{"compound": "Cu8Sr8O17", "space_group": "C2/m, no. 12", "method": "ML-r²SCAN", "plasma frequency [eV]": 1.90}
{"compound": "BiSnSc4C2", "space_group": "P-6m2, no. 187", "method": "ML-r²SCAN", "plasma frequency [eV]": 4.50}
{"compound": "PaOBr2", "space_group": "R3m", "method": "ML-r²SCAN", "plasma frequency [eV]": 0.57}
{"compound": "MnFe3Ge8", "space_group": "P4/mmm", "method": "ML-r²SCAN", "plasma frequency [eV]": 2.20}
{"compound": "Sn2Ni5Y", "space_group": "Immm, no. 71", "method": "ML-r²SCAN", "plasma frequency [eV]": 3.47}
{"compound": "VNb3Mg2N6", "space_group": "P63/mcm, no. 193", "method": "ML-r²SCAN", "plasma frequency [eV]": 0.81}
{"compound": "Fe4HoTb", "space_group": "F-43m, no. 216", "method": "ML-r²SCAN", "unscreened plasma frequency ω_p from the r²SCAN functional [eV]": 3.21}
{"compound": "Nb5Hf2C5", "space_group": "P-1, no. 2", "method": "ML-r²SCAN", "plasma frequency [eV]": 3.22}
{"compound": "AlTiRu2", "space_group": "P4/mmm, no. 123", "method": "ML-r²SCAN", "plasma frequency [eV]": 5.23}
{"compound": "Ni2Ca5", "space_group": "C2/c, no. 15", "method": "ML-r²SCAN", "plasma frequency [eV]": 2.40}
{"compound": "Ga2Zn9Mg3", "space_group": "Immm, no. 71", "method": "ML-r²SCAN", "plasma frequency [eV]": 6.63}
{"compound": "Si5TaAg4", "space_group": "P1", "method": "ML-r²SCAN", "plasma frequency [eV]": 3.39}